amorphous Hf0.86Si0.14O2
functional: ML-r²SCAN+rVV10
remark: a learned potential made the glass
Young's modulus E: 138 GPa

NiIr2O4 (space group P42/m)
functional: ML-r²SCAN+U and PBEsol+U
static k value: 13.4

amorphous Sn0.52Ga0.29Zr0.19O1.855
functional: ML-r²SCAN with HSE06's shift
remark: a learned potential made the glass; this method failed a lab check
predicted optical band gap E_g from the Tauc plot: 3.12 eV

CsBrO3 (space group Pmn2_1, #31)
functional: ML-r²SCAN
electron band mass: 1.29 m_e

BaIr2Si2 (101) surface (space group I4/mmm, #139)
functional: ML-PBEsol
surface energy σ: 1.53 J/m²

amorphous SiO2–HfO2 dielectric stack incorporating a layer of Y–Te–O with cation fractions of 75% Y and 25% Te
functional: ML-r²SCAN
remark: a learned potential made the glass; this method failed a lab check; the HfO2 is largely crystalline
ΔV_T: -0.432 V

amorphous Ti0.8Al0.2O1.63N0.18/GaN gate stack
functional: ML-r²SCAN with hybrid band edges
remark: a learned potential made the glass; this method failed a lab check
conduction-band offset (Ti0.8Al0.2O1.63N0.18 minus GaN): 0.60 eV

Co5CrO8 (space group R-3m, #166)
functional: ML-HSE06
predicted electronic band gap: 2.82 eV

crystalline Y on amorphous ZrO2
functional: ML-r²SCAN
remark: a learned potential made the glass; this method failed a lab check
WF_eff: 3.51 eV

Na4Te3MoO14 (space group Pm, #6)
functional: ML-r²SCAN and r²SCAN+rVV10
ε_inf: 3.89

Y2HfIn (space group Fm-3m), (331) surface
functional: ML-PBEsol
workfunction: 3.45 eV

ZnBi2ZrO6 (space group R3, #146), O monovacancy
functional: ML-DD-RSH-CAM
remark: further charges may be stable
ε(−/0) − E_v: 4.01 eV

Zn3Ge2O7 (space group I4/mmm), O migration by the vacancy mechanism, charge: -2, path: the easiest
functional: ML-HSE06 on a learned potential's paths
activation barrier for hopping: 0.88 eV

P4mm BaTiO3(210) on R-3 SbI3(0001)
functional: ML-r²SCAN+rVV10 with HSE06 band edges
valence-band offset (BaTiO3 minus SbI3): -0.14 eV

Ba3GeO5 (space group I4/mcm, #140), neutral O monovacancy, O-rich
functional: ML-r²SCAN
E_form: 4.37 eV

C5H3NOSe (space group Cm)
functional: ML-r²SCAN+rVV10
predicted electronic band gap: 2.27 eV

GaP0.5625Sb0.4375/Si0.09375Ge0.875Sn0.03125 heterostructure grown on GaAs(001)
functional: ML-HSE06+SOC
remark: this method failed a lab check
conduction-band offset (Si0.09375Ge0.875Sn0.03125 minus GaP0.5625Sb0.4375): -0.31 eV

RbSc(CO3)2 (space group C2/c, #15)
functional: ML-PBEsol+U
ε_inf: 2.95

Ca2TaHfN4 (space group P2/m, #10)
functional: ML-r²SCAN
predicted electronic band gap: 0.00 eV

monolayer α-In2Se3 (tetrahedral In down) on Pb(100)
functional: ML-r²SCAN+rVV10
unrelaxed work of adhesion: 0.28 J/m²

La3CaO (space group Imma), (103) surface
functional: an ML model of the study of adsorption in HSE06+D4 (starting from r²SCAN's structures)
F* adsorption energy ΔE_ads (hybrid DFT, HSE06+D4): -3.20 eV

ZrPdPtZn (space group R3m)
functional: ML-r²SCAN
predicted electronic band gap: 0.00 eV

ordered Mg0.25Zn0.75Te (space group Pmn2_1, #31)
functional: ML-HSE06
predicted electronic band gap: 2.54 eV

BiAlS3 (space group P2_1/c, #14)
functional: ML-r²SCAN and r²SCAN+rVV10
static k value: 20.9